| compound | space group | case | functional | remark | result |
|---|---|---|---|---|---|
| (01-12)-oriented rhombohedral UCsBr6 surface | #148 | - | ML-RPBE | - | adsorption energy of O by RPBE 2.27 eV |
| (012)-oriented orthorhombic Cu4Pd5V surface | #51 | - | ML-r²SCAN | - | work function 4.74 eV |
| film of Cu2SnS3 (010) on MgSiN2 (010) | - | - | ML-r2SCAN+rVV10 with HSE06 band edges | - | valence offset (film less substrate) 1.93 eV |
| N solute in Ni at 500 K | - | - | ML-r²SCAN | - | free energy of segregation to grain boundaries -0.89 eV |
| monolayer WSe2 on RuO2(110) | - | - | ML-r2SCAN+rVV10 | - | unrelaxed work of separation 0.42 J/m² |
| Ni2In3/GaN (10-10) | - | - | ML-r²SCAN | - | interface energy 1.68 J/m² |
| HfMg2Ni9B6 | I4mm | Ni and Mg on each other's sites, charge: 0 | ML-r²SCAN | - | energy to exchange two nearby atoms 1.68 eV |
| AlAsP (43.75% P)/InP heterojunction (substrate: GaAs(001)) | - | - | ML-HSE06 + spin-orbit coupling | this method failed a lab check | hole barrier from the first layer into the second -0.39 eV |
| cubic Y2SrO4 | #227 | - | ML-r²SCAN | - | mean electron effective mass 0.49 m_e |
| LaScO3/NaSbO3 heterojunction (substrate: SrZr0.5Ti0.5O3(001)) | - | - | an ML model of a dielectric-dependent hybrid + spin-orbit coupling | this method failed a lab check | electron barrier from the first layer into the second -3.94 eV |
| YGa2/Si (111), with C segregation | - | - | ML-r2SCAN with HSE06 band edges | this method failed a lab check | electron barrier 0.32 eV |
| orthorhombic Ta2Be3O8 | #64 | - | ML-HSE | - | electronic permittivity 3.65 |
| tetragonal PdW4Ta5 | #123 | - | ML-r²SCAN | - | shear modulus 75 GPa |
| RhY gate electrode on a-Al2O3 | - | - | ML-r²SCAN | a learned potential made the glass; this method failed a lab check | effective work function 3.48 eV |
| (130)-oriented orthorhombic GaZnY surface | #63 | - | ML-RPBE | - | adsorption energy of H by RPBE -0.49 eV |
| TaC (100)/1L-GaTe contact | - | - | ML-r2SCAN+rVV10 | - | unrelaxed work of separation 0.56 J/m² |
| PtAuS | Imm2 | - | ML-r²SCAN | - | shear modulus 29.7 GPa |
| HgMgTe (62.5% Hg)/CdSeTe (43.75% Te) heterojunction (substrate: MgTe(110)) | - | - | ML-HSE06 + spin-orbit coupling | this method failed a lab check | electron barrier from the first layer into the second -0.09 eV |
| (001)-oriented monoclinic CoHf13Te16 surface | #8 | - | ML-r²SCAN | - | surface energy 0.41 J/m2 |
| AgPt2Te2 | P-1 | - | ML-r²SCAN | - | plasma frequency 3.52 eV |
| Al (110)/LiI (100) junction | - | - | ML-r2SCAN+rVV10 | this method failed a lab check | work of separation 0.28 J/m² |
| CdMgTe (50% Cd)/CdMgTe (43.75% Cd) heterojunction (substrate: MgTe(110)) | - | - | ML-HSE06 + spin-orbit coupling | this method failed a lab check | hole barrier from the first layer into the second 0.05 eV |
| rhombohedral SnIn4Te2S6 | #160 | - | ML-HSE | - | predicted band gap 0.50 eV |
| orthorhombic AuPbAsS3 | #31 | - | ML-r²SCAN | - | hole mass 0.87 m_e |
| orthorhombic Fe2Si | #62 | - | ML-r²SCAN | without LO-TO splitting | highest zone-center phonon frequency 410 cm-1 |
| MgSe | P6422 | (10-10) surface, from the bulk band edges | ML-HSE | - | ionization energy 6.27 eV |
| (100)-oriented tetragonal AlInHgS4 surface | #82 | - | ML-r²SCAN | - | ionization energy 6.64 eV |
| Ba (110)/GeO2 (101) (rutile structure) stack | - | - | ML-r2SCAN+rVV10 with HSE06 band edges | - | electron barrier 0.22 eV |
| rhombohedral AuCuPd2 | #166 | - | ML-r²SCAN | - | formation energy -0.09 eV/atom |
| (301)-oriented monoclinic NbZnB4 surface | #4 | - | ML-r²SCAN | - | surface energy 2.07 J/m2 |
| (110)-oriented cubic SnAlRu2 surface | #225 | - | ML-r²SCAN | - | adsorption energy of H by r2SCAN -0.67 eV |
| tetragonal V3Sc2C4 | #87 | - | ML-GGA-PBEsol | - | bulk modulus 205 GPa |